Learned estimates of DFT results (not calculations):

compound  theory  remark  E_form [eV atom⁻¹]
amorphous Si0.6Mg0.3Sc0.1O1.65  ML-r2SCAN  a learned potential made the glass  -2.99
amorphous Si79Al21 oxynitride with 23% N  ML-r2SCAN  a learned potential made the glass  -2.43
amorphous Ge36Si4Se46Te14  ML-r2SCAN+D3  a learned potential made the glass  -0.13
amorphous Al56Si40Er4 oxynitride with 40% N  ML-r2SCAN  a learned potential made the glass  -2.23